Values estimated by a neural network for known or invented materials (not first-principles results).

Task: estimate the ML-r²SCAN result for a stack with a mixed oxide of indium (75%) and silver (25%) between amorphous SiO2 and amorphous HfO2 (remark: a learned potential made the glass; this method failed a lab check; the HfO2 is largely crystalline).
Answer: ΔVth -0.479 V

Q: What does ML-r²SCAN give for a stack with a mixed oxide of gadolinium (50%) and holmium (50%) between amorphous SiO2 and amorphous HfO2 (remark: a learned potential made the glass; this method failed a lab check; the HfO2 is largely crystalline)?
A: The ΔVth is -0.389 V.

Q: What does ML-r²SCAN give for amorphous SiO2/HfO2 with an oxide layer of 75% Mo and 25% W (remark: a learned potential made the glass; this method failed a lab check; the HfO2 is largely crystalline)?
A: The ΔVth is -0.223 V.

Task: estimate the ML-r²SCAN result for a stack with a mixed oxide of barium (75%) and lutetium (25%) between amorphous SiO2 and amorphous HfO2 (remark: a learned potential made the glass; this method failed a lab check; the HfO2 is largely crystalline).
Answer: ΔVth -1.128 V

Task: estimate the ML-r²SCAN result for a stack with a mixed oxide of tin (75%) and indium (25%) between amorphous SiO2 and amorphous HfO2 (remark: a learned potential made the glass; this method failed a lab check; the HfO2 is largely crystalline).
Answer: ΔVth -0.043 V

Task: estimate the ML-r²SCAN result for amorphous SiO2/HfO2 with an oxide layer of Zr, at 10.9×10¹⁴ cations/cm² (remark: a learned potential made the glass; this method failed a lab check; the HfO2 is largely crystalline).
Answer: ΔVth -0.091 V

Q: What does ML-r²SCAN give for a stack with In oxide between amorphous SiO2 and amorphous HfO2 at a coverage of 10.9×10¹⁴ cations/cm² (remark: a learned potential made the glass; this method failed a lab check; the HfO2 is largely crystalline)?
A: The ΔVth is -0.168 V.

Q: What does ML-r²SCAN give for a stack with a mixed oxide of praseodymium (75%) and aluminum (25%) between amorphous SiO2 and amorphous HfO2 (remark: a learned potential made the glass; this method failed a lab check; the HfO2 is largely crystalline)?
A: The ΔVth is -0.479 V.

Task: estimate the ML-r²SCAN result for GdO_x-inserted amorphous SiO2/HfO2 (remark: a learned potential made the glass; this method failed a lab check; the HfO2 is largely crystalline).
Answer: ΔVth -0.446 V

Q: What does ML-r²SCAN give for a stack with a mixed oxide of tin (75%) and phosphorus (25%) between amorphous SiO2 and amorphous HfO2 (remark: a learned potential made the glass; this method failed a lab check; the HfO2 is largely crystalline)?
A: The ΔVth is -0.159 V.

Task: estimate the ML-r²SCAN result for a stack with a mixed oxide of phosphorus (75%) and protactinium (25%) between amorphous SiO2 and amorphous HfO2 (remark: a learned potential made the glass; this method failed a lab check; the HfO2 is largely crystalline).
Answer: ΔVth -0.555 V

Q: What does ML-r²SCAN give for amorphous SiO2/HfO2 with an oxide layer of 75% Th and 25% Nb (remark: a learned potential made the glass; this method failed a lab check; the HfO2 is largely crystalline)?
A: The ΔVth is -0.289 V.

Q: What does ML-r²SCAN give for amorphous SiO2/HfO2 with an oxide layer of 75% Gd and 25% In (remark: a learned potential made the glass; this method failed a lab check; the HfO2 is largely crystalline)?
A: The ΔVth is -0.368 V.

Q: What does ML-r²SCAN give for a stack with a mixed oxide of strontium (75%) and actinium (25%) between amorphous SiO2 and amorphous HfO2 (remark: a learned potential made the glass; this method failed a lab check; the HfO2 is largely crystalline)?
A: The ΔVth is -1.047 V.

Q: What does ML-r²SCAN give for a stack with a mixed oxide of calcium (50%) and titanium (50%) between amorphous SiO2 and amorphous HfO2 (remark: a learned potential made the glass; this method failed a lab check; the HfO2 is largely crystalline)?
A: The ΔVth is -0.442 V.

Task: estimate the ML-r²SCAN result for a stack with a mixed oxide of boron (75%) and dysprosium (25%) between amorphous SiO2 and amorphous HfO2 (remark: a learned potential made the glass; this method failed a lab check; the HfO2 is largely crystalline).
Answer: ΔVth -0.230 V

Q: What does ML-r²SCAN give for a stack with a mixed oxide of calcium (50%) and indium (50%) between amorphous SiO2 and amorphous HfO2 (remark: a learned potential made the glass; this method failed a lab check; the HfO2 is largely crystalline)?
A: The ΔVth is -0.582 V.

Task: estimate the ML-r²SCAN result for a stack with a mixed oxide of silver (75%) and niobium (25%) between amorphous SiO2 and amorphous HfO2 (remark: a learned potential made the glass; this method failed a lab check; the HfO2 is largely crystalline).
Answer: ΔVth -0.860 V

Q: What does ML-r²SCAN give for a stack with a mixed oxide of lutetium (75%) and europium (25%) between amorphous SiO2 and amorphous HfO2 (remark: a learned potential made the glass; this method failed a lab check; the HfO2 is largely crystalline)?
A: The ΔVth is -0.302 V.

Task: estimate the ML-r²SCAN result for a stack with a mixed oxide of cerium (50%) and yttrium (50%) between amorphous SiO2 and amorphous HfO2 (remark: a learned potential made the glass; this method failed a lab check; the HfO2 is largely crystalline).
Answer: ΔVth -0.450 V

Task: estimate the ML-r²SCAN result for a stack with a mixed oxide of actinium (50%) and vanadium (50%) between amorphous SiO2 and amorphous HfO2 (remark: a learned potential made the glass; this method failed a lab check; the HfO2 is largely crystalline).
Answer: ΔVth -0.407 V

Task: estimate the ML-r²SCAN result for a stack with a mixed oxide of lanthanum (50%) and tungsten (50%) between amorphous SiO2 and amorphous HfO2 (remark: a learned potential made the glass; this method failed a lab check; the HfO2 is largely crystalline).
Answer: ΔVth -0.418 V

Task: estimate the ML-r²SCAN result for PO_x-inserted amorphous SiO2/HfO2 (remark: a learned potential made the glass; this method failed a lab check; the HfO2 is largely crystalline).
Answer: ΔVth -0.478 V

Task: estimate the ML-r²SCAN result for a stack with a mixed oxide of calcium (75%) and bismuth (25%) between amorphous SiO2 and amorphous HfO2 (remark: a learned potential made the glass; this method failed a lab check; the HfO2 is largely crystalline).
Answer: ΔVth -0.916 V

Task: estimate the ML-r²SCAN result for a stack with a mixed oxide of lanthanum (75%) and silver (25%) between amorphous SiO2 and amorphous HfO2 (remark: a learned potential made the glass; this method failed a lab check; the HfO2 is largely crystalline).
Answer: ΔVth -0.815 V

Q: What does ML-r²SCAN give for a stack with a mixed oxide of titanium (75%) and neodymium (25%) between amorphous SiO2 and amorphous HfO2 (remark: a learned potential made the glass; this method failed a lab check; the HfO2 is largely crystalline)?
A: The ΔVth is -0.186 V.

Task: estimate the ML-r²SCAN result for a stack with a mixed oxide of boron (50%) and lutetium (50%) between amorphous SiO2 and amorphous HfO2 (remark: a learned potential made the glass; this method failed a lab check; the HfO2 is largely crystalline).
Answer: ΔVth -0.186 V

Task: estimate the ML-r²SCAN result for amorphous SiO2/HfO2 with an oxide layer of 75% Pr and 25% Pb (remark: a learned potential made the glass; this method failed a lab check; the HfO2 is largely crystalline).
Answer: ΔVth -0.717 V

Task: estimate the ML-r²SCAN result for a stack with a mixed oxide of scandium (75%) and phosphorus (25%) between amorphous SiO2 and amorphous HfO2 (remark: a learned potential made the glass; this method failed a lab check; the HfO2 is largely crystalline).
Answer: ΔVth -0.200 V

Task: estimate the ML-r²SCAN result for amorphous SiO2/HfO2 with an oxide layer of 50% Rb and 50% Th (remark: a learned potential made the glass; this method failed a lab check; the HfO2 is largely crystalline).
Answer: ΔVth -1.197 V

Task: estimate the ML-r²SCAN result for a stack with a mixed oxide of aluminum (50%) and holmium (50%) between amorphous SiO2 and amorphous HfO2 (remark: a learned potential made the glass; this method failed a lab check; the HfO2 is largely crystalline).
Answer: ΔVth -0.152 V

Q: What does ML-r²SCAN give for a stack with a mixed oxide of europium (50%) and titanium (50%) between amorphous SiO2 and amorphous HfO2 (remark: a learned potential made the glass; this method failed a lab check; the HfO2 is largely crystalline)?
A: The ΔVth is -0.224 V.